Estimates for ideal, clean interfaces

Crystal, Functional, Remark, Work of separation [J/m²]
Nb3B4 (101)/Ir (100) interface, ML-predicted r2SCAN+rVV10, -, 5.81
Y5Ge3 (10-10)/Cd (0001) interface, ML-predicted r2SCAN+rVV10, -, 1.9
RuB2 (100)/Zr5Ge3 (0001) interface, ML-predicted r2SCAN+rVV10, -, 3.48
RuAl (100)/Y5Ge3 (10-10) interface, ML-predicted r2SCAN+rVV10, -, 4.42
Co2AlSi2 (0001)/BaTe (100) interface, ML-predicted r2SCAN+rVV10, this method failed a lab check: work of separation, 0.67
I-42d AgInS2(101) on P63/mmc InGaO3(0001), ML-predicted r2SCAN+rVV10, -, 0.88
MoSi2 (110)/RbHoO2 (10-14) interface, ML-predicted r2SCAN+rVV10, this method failed a lab check: work of separation, 0.89
MoP (0001)/BaF2 (111) interface, ML-predicted r2SCAN+rVV10, this method failed a lab check: work of separation, 0.82